Task: estimate the ML-hybrid DFT (HSE06) result for MgHgCd₂Se₄ [I4̄2m].
Answer: predicted energy band gap 1.6 eV

Task: estimate the ML-r2SCAN+rVV10 with HSE06 band edges result for P63/mmc Ti(10-10) on C2/m SrBi2O4(100) (remark: this method failed a lab check).
Answer: n-type Schottky barrier height 0.4 eV